Neural-network predictions for real and hypothetical materials

Within ML-HSE06, RbCoO₂ [P2₁3, cubic] is found to have an electronic contribution to the dielectric constant of 3.69.
Within ML-r²SCAN, Ga₅O₇(OH) [Cmc2₁, orthorhombic] is found to have an electronic contribution to the dielectric constant of 3.43.
Within ML-HSEsol, SrLu₂Te₄ [Pnma, orthorhombic] is found to have an electronic contribution to the dielectric constant of 7.50.
Mg₂BeSe₃ [Cc, monoclinic] was studied in ML-r2SCAN and r2SCAN+rVV10, where its electronic contribution to the dielectric constant equals 4.73.